Ni5GeSe2 (I4/mmm), (103) surface by an ML model of the study of adsorption in HSE06 (starting from r2SCAN's structures) -> O adsorption energy (HSE06) 1.2 eV
LiTlCaF₆ (P312) by ML-hybrid DFT (HSE06) -> estimated VBM–CBM gap 5.7 eV
CaSn₃Sb₃ (P6₃22) by ML-r2SCAN+rVV10 -> bare plasma frequency ωpl 3.2 eV
YIr₂ (100)/AlF₃ (0001) stack by ML-r2SCAN+rVV10 with HSE06 band edges (remark: this method failed a lab check) -> electron injection barrier 2.8 eV
AlAs/ZnCdS (Zn fraction 0.4375) on a (110) GaAs substrate by ML-HSE06 with spin–orbit coupling (remark: this method failed a lab check) -> ΔEv (AlAs relative to Zn₀.₄₃₇₅Cd₀.₅₆₂₅S) 1.1 eV
TaRh3 on AlN(10-10) by ML-DFT (r2SCAN) -> specific interface energy γi 2.6 J m⁻²
In0.3125Ga0.6875As0.75Sb0.25/Al0.875Ga0.125As on GaSb(001) by ML-HSE06 with spin–orbit coupling (remark: this method failed a lab check) -> ΔEc (Al₀.₈₇₅Ga₀.₁₂₅As relative to In₀.₃₁₂₅Ga₀.₆₈₇₅As₀.₇₅Sb₀.₂₅) 0.6 eV
Ge₅ZnP₃ (P6₃/mcm) by ML-DFT (r2SCAN) -> bare plasma frequency ωpl 2.8 eV
MnIn₄GaCo₄ (Immm), (010) face by ML-RPBE -> RPBE ΔE_ads(*H) -0.4 eV
AlAs₀.₀₆₂₅P₀.₆₈₇₅Sb₀.₂₅/Ge on a (001) GaAs substrate by ML-HSE06 with spin–orbit coupling (remark: this method failed a lab check) -> ΔEc (Ge relative to AlAs₀.₀₆₂₅P₀.₆₈₇₅Sb₀.₂₅) 0.2 eV
Rb₄PbU₃O₁₂ (Im3̄m) by ML-DFT (r2SCAN) -> modulus of rigidity (G) 53 GPa
CaMo₂S₇ (P2₁/c), (010) face by ML-DFT (r2SCAN) -> energy of adsorption of CO (r²SCAN meta-GGA) -0.5 eV
Rb₂Lu₂GaBiO₉ (Pnma) by ML-r2SCAN+U and HSE06 -> low-frequency dielectric constant 12
bismuth telluride iodide (Pnma), for T = 300 K by ML-r2SCAN+rVV10 -> κL (isotopically pure) 0.9 W/m-K
CdZnTe₂ (100) [zincblende (110)] on top of Mg₂Ge (111) by ML-r2SCAN+rVV10 with HSE06 band edges -> ΔEv (CdZnTe₂ relative to Mg₂Ge) -0.8 eV
Rb₂BiHCl₆ (P1) by ML-hybrid DFT (HSE06) -> estimated VBM–CBM gap 4.7 eV